Estimated by a model fitted to DFT

According to ML-predicted r2SCAN+rVV10, CuZn (110)/tungsten carbide-structured MoC (10−10) (remark: this method has passed no lab check, and failed one on pairs that react) has a work of interfacial separation per unit area of 3.24 J/m^2.
At the ML-predicted r2SCAN+rVV10 level, Pm-3m YAg(111) on Fd-3m C(100) (remark: this method failed a lab check: work of separation) shows an interface separation energy of 3.16 J/m^2.